| Compound | Method | Remark | Static dielectric constant |
|---|---|---|---|
| amorphous Sb7Te67S26 | ML-DFT-r2SCAN | a learned potential made the glass | 32 |
| amorphous Ba55Hf45 oxynitride with 18% N | ML-DFT-r2SCAN | a learned potential made the glass | 16 |
| Zr0.5Ta0.5O2.25 glass | ML-DFT-r2SCAN | a learned potential made the glass | 21 |
| Al0.74Si0.16Ca0.1O1.53 glass | ML-DFT-r2SCAN | a learned potential made the glass | 8 |
| Sn0.42Ge0.32Te0.26 glass | ML-DFT-r2SCAN | a learned potential made the glass | 33 |
| amorphous Al83Sr10B7 oxide | ML-DFT-r2SCAN | a learned potential made the glass | 8 |
| Ta0.45Hf0.24Si0.21Al0.1O2.175 glass | ML-DFT-r2SCAN | a learned potential made the glass | 12 |
| Te0.54Zn0.28Mg0.09In0.09O1.585 glass | ML-DFT-r2SCAN | a learned potential made the glass | 16 |
| Hf0.84K0.12Nb0.04O1.84 glass | ML-DFT-r2SCAN | a learned potential made the glass | 18 |
| amorphous La41Pb34Hf18Si7 oxide | ML-DFT-r2SCAN | a learned potential made the glass | 21 |
| Zn0.44Si0.25Ge0.21W0.1O1.66 glass | ML-DFT-r2SCAN | a learned potential made the glass | 9 |
| In0.78Si0.17Mg0.05O1.56 glass | ML-DFT-r2SCAN | a learned potential made the glass | 14 |
| amorphous Hf84La10Si6 oxide | ML-DFT-r2SCAN | a learned potential made the glass | 19 |
| Zr0.43Ti0.39Ba0.18O1.82 glass | ML-DFT-r2SCAN | a learned potential made the glass | 21 |
| amorphous Si77Y12Ca11 oxynitride with 37% N | ML-DFT-r2SCAN | a learned potential made the glass | 8 |
| amorphous Hf45Zr29Y26 oxide | ML-DFT-r2SCAN | a learned potential made the glass | 21 |
| C0.54Si0.46 glass (ρ = 2.315 g/cm³) | ML-DFT-r2SCAN | a learned potential made the glass | 11 |
| amorphous Zn51W30Si19 oxide | ML-DFT-r2SCAN | a learned potential made the glass | 10 |
| amorphous Sb9Te91 | ML-DFT-r2SCAN | a learned potential made the glass | 42 |
| amorphous La57Ti25Zr11Si7 oxide | ML-DFT-r2SCAN | a learned potential made the glass | 23 |
| glassy Si/Ba-doped MgO (8 cation % Si and 5 cation % Ba) | ML-DFT-r2SCAN | a learned potential made the glass | 10 |
| SiBZrOxNy glass (Si:B:Zr = 67:19:14, O:N = 68:32) | ML-DFT-r2SCAN | a learned potential made the glass | 6.6 |
| WHfPOxNy glass (W:Hf:P = 41:30:29, O:N = 17:83) | ML-DFT-r2SCAN | a learned potential made the glass | 18 |
| Hf0.68Nb0.32O2.16 glass | ML-DFT-r2SCAN | a learned potential made the glass | 20 |
| Si0.43In0.29Zn0.28O1.575 glass | ML-DFT-r2SCAN | a learned potential made the glass | 9 |
| amorphous Ge43Sb6Se38S13 | ML-DFT-r2SCAN | a learned potential made the glass | 19 |
| Hf0.33In0.31Zn0.19Ge0.17O1.655 glass | ML-DFT-r2SCAN | a learned potential made the glass | 15 |
| amorphous Si82Sr18 oxynitride with 44% N | ML-DFT-r2SCAN | a learned potential made the glass | 8 |
| Hf0.71Y0.29O1.855 glass | ML-DFT-r2SCAN | a learned potential made the glass | 19 |
| P0.64W0.3Ti0.06O2.62 glass | ML-DFT-r2SCAN | a learned potential made the glass | 8 |
| Bi0.12Ga0.12As0.11Te0.65 glass | ML-DFT-r2SCAN | a learned potential made the glass | 29 |
| SiAlOxNy glass (Si:Al = 71:29, O:N = 41:59) | ML-DFT-r2SCAN | a learned potential made the glass | 8 |